# Surrogate-model predictions for real and hypothetical materials

With ML-r2SCAN+rVV10 with HSE06 band edges, we obtain for monolayer arsenene on Ru(11-20) (remark: this method failed a lab check) a Schottky barrier Φn of 1.05 eV.
Calculations on the KTaxSb1−xO3 (x = 0.5)–KNbO3 heterointerface on a (001) Ba0.5Sr0.5TiO3 substrate with an ML model of a dielectric-dependent hybrid + SOC (remark: this method failed a lab check) yield a CBM of the second layer relative to the first layer of -1.76 eV.
Calculations on a-Si0.4Te0.39Sn0.21 with ML-r2SCAN with HSE06's shift (remark: a learned potential made the glass; this method failed a lab check) yield a predicted Tauc bandgap Eg of 0.64 eV.
With ML-r2SCAN+rVV10, we obtain for a dilute C solute on P's site in P (Cmce) a ΔH_sol (elemental solute reference) of 1.47 eV.